Machine-learning estimates, not calculations

## NbSe2(0001) grown on HfMo2(111)
estimated r²SCAN+rVV10 results
ideal work of separation: 2.7 J m-2

## LaZn(111) grown on monoclinic ZrO2(110)
estimated r²SCAN+rVV10 results
remark: this method failed a lab check: work of separation
ideal work of separation: 1.6 J m-2

## TiSi(001) grown on PtGe2(101)
estimated r²SCAN+rVV10 results
ideal work of separation: 2.3 J m-2

## P63/mcm Zr5Si3(0001) on Cmcm HfTe5(010)
estimated r²SCAN+rVV10 results
ideal work of separation: 1.9 J m-2

## Pm-3m SrMg(110) on Fm-3m ScB12(110)
estimated r²SCAN+rVV10 results
ideal work of separation: 2.7 J m-2

## interface between Ni(001) and V2O5(001)
estimated r²SCAN+rVV10 results
remark: this method failed a lab check: a work of adhesion's change between two substrates
ideal work of separation: 1.3 J m-2

## MgGeN2(100) grown on AlGaN2(010) [wurtzite (10-10)]
estimated r²SCAN+rVV10 results
ideal work of separation: 4.2 J m-2

## interface between CuZn(110) and Al-terminated V2AlC(0001)
estimated r²SCAN+rVV10 results
remark: this method has passed no lab check, and failed one on pairs that react
ideal work of separation: 2.9 J m-2

## Pm-3m HoRh(110) on R-3m RbNdSe2(10-14)
estimated r²SCAN+rVV10 results
remark: this method failed a lab check: work of separation
ideal work of separation: 1.1 J m-2

## Ti5Si3(10-10) grown on Sr3BiN(110)
estimated r²SCAN+rVV10 results
remark: this method failed a lab check: work of separation
ideal work of separation: 2.1 J m-2

## Pa-3 PdAs2(110) on P31c Ge3N4(10-10)
estimated r²SCAN+rVV10 results
remark: this method failed a lab check: work of separation
ideal work of separation: 2 J m-2

## Ca(111) on YAlO3(100) (orthorhombic perovskite structure)
estimated r²SCAN+rVV10 results
remark: this method failed a lab check: a work of adhesion's change between two substrates
ideal work of separation: 1.2 J m-2

## Al(110) grown on TiGa3(112)
estimated r²SCAN+rVV10 results
ideal work of separation: 1.9 J m-2

## P6/mmm TaB2(10-11) on Pm-3m YPd3(100)
estimated r²SCAN+rVV10 results
ideal work of separation: 3.4 J m-2

## Al(001) on B-ended ReB2(0001) (rhenium diboride structure)
estimated r²SCAN+rVV10 results
remark: this method has passed no lab check, and failed one on pairs that react
ideal work of separation: 2.2 J m-2

## Im-3m W(110) on C2/c CaAl4O7(100)
estimated r²SCAN+rVV10 results
remark: this method failed a lab check: work of separation
ideal work of separation: 1.3 J m-2

## Sr(0001) grown on Ni3Si(111)
estimated r²SCAN+rVV10 results
ideal work of separation: 2.3 J m-2

## Os(0001) on Bi2O3(010) (bismite structure)
estimated r²SCAN+rVV10 results
remark: this method failed a lab check: a work of adhesion's change between two substrates
ideal work of separation: 1.1 J m-2

## TiSe2(0001) grown on Pd13Te3(111)
estimated r²SCAN+rVV10 results
ideal work of separation: 1.3 J m-2

## PdGe(101) grown on Ta5B6(010)
estimated r²SCAN+rVV10 results
ideal work of separation: 3.4 J m-2

## Cu3Au(100) grown on Ti2InN(0001)
estimated r²SCAN+rVV10 results
ideal work of separation: 4.6 J m-2

## I4/m Zr5Te4(100) on Fm-3m KH(110)
estimated r²SCAN+rVV10 results
remark: this method failed a lab check: work of separation
ideal work of separation: 0.7 J m-2

## Ni(100) grown on RuAs2(101)
estimated r²SCAN+rVV10 results
remark: this method failed a lab check: work of separation
ideal work of separation: 3.3 J m-2

## BaF2(111) grown on ZnGeO3(0001)
estimated r²SCAN+rVV10 results
ideal work of separation: 0.6 J m-2

## Pnnm PtGe2(110) on P63/mcm Zr5Al3C(10-10)
estimated r²SCAN+rVV10 results
ideal work of separation: 2.8 J m-2

## In(101) grown on ScGe(111)
estimated r²SCAN+rVV10 results
ideal work of separation: 1.2 J m-2

## In(001) grown on TaP(001)
estimated r²SCAN+rVV10 results
ideal work of separation: 3.3 J m-2

## P-42m AgIn5Se8(001) on P4/nmm BiOF(001)
estimated r²SCAN+rVV10 results
ideal work of separation: 0.3 J m-2

## HoTl(110) grown on BaWO4(112)
estimated r²SCAN+rVV10 results
remark: this method failed a lab check: work of separation
ideal work of separation: 1.1 J m-2

## Cu(100) grown on LaSn3(110)
estimated r²SCAN+rVV10 results
ideal work of separation: 2 J m-2

## Sb2S3(100) grown on CaGeN2(001)
estimated r²SCAN+rVV10 results
ideal work of separation: 0.8 J m-2

## PrCuS2(001) grown on tetragonal HfO2(101)
estimated r²SCAN+rVV10 results
ideal work of separation: 1 J m-2